Estimated by a model fitted to DFT

β′-NbRu(110) on a cubic Laves phase YPt2(111) substrate
functional: ML-estimated r2SCAN+rVV10
work of separation: 4.2 J/m²

cubic Mo3Ge(100) on a tetragonal WSi2(001) substrate
functional: ML-estimated r2SCAN+rVV10
work of separation: 4 J/m²

CsCl-type LiTl(100) on a cubic CdTe(110) substrate
functional: ML-estimated r2SCAN+rVV10
remark: this method failed a lab check: work of separation
work of separation: 0.9 J/m²

hexagonal PtSn(10-11) on a hexagonal MnTe(10-10) substrate
functional: ML-estimated r2SCAN+rVV10
remark: this method failed a lab check: work of separation
work of separation: 1.5 J/m²